Estimates, from a fitted model

Each compound, then its ML-estimated atomic volume [Å³]
GeFe2Se8Cu6 | 20
KGeAsO5 | 13.9
TlB2AuN4 | 14.8
Na2H2RuO5 | 11.8
La3Ho9Co2TeS24 | 22
Cr2SiS4 | 18.6
Co2MoAu(PAu4)2 | 15.9
Sn2H2SeO5F2 | 13.0